{"formula": "a-Sb-Te-Ge-Si-Se (28 at.% Te, 23 at.% Ge, 12 at.% Si and 9 at.% Se, balance Sb)", "xc": "an ML model of a learned potential", "dens. [g/cc]": 5.13}
{"formula": "amorphous La56Si44 oxynitride with 38% N", "xc": "an ML model of a learned potential", "dens. [g/cc]": 5.09}
{"formula": "amorphous silicon tantalum magnesium oxide (Si0.84Ta0.14Mg0.02O2.05)", "xc": "an ML model of a learned potential", "dens. [g/cc]": 2.89}
{"formula": "a-As-Ge-Se-Sb-Si (27 at.% Ge, 13 at.% Se, 7 at.% Sb and 5 at.% Si, balance As)", "xc": "an ML model of a learned potential", "dens. [g/cc]": 4.77}